- BaTe (barium telluride) in Fm-3m, diffusion of interstitial Te, path: the easiest: ML-r2SCAN+rVV10 on a learned potential's paths diffusion barrier 0.16 eV
- V5Sn in Cmmm, V migration by the vacancy mechanism, path: the easiest: ML-r2SCAN on a learned potential's paths diffusion barrier 0.85 eV
- Cr11Si5 in Pm-3m, Cr diffusion via vacancies, path: the easiest: ML-r2SCAN on a learned potential's paths diffusion barrier 1.43 eV
- Ba4GeTi3O12 in I4mm, Ba migration by the vacancy mechanism, charge: 2, path: the easiest: ML-HSE06 on a learned potential's paths diffusion barrier 4.21 eV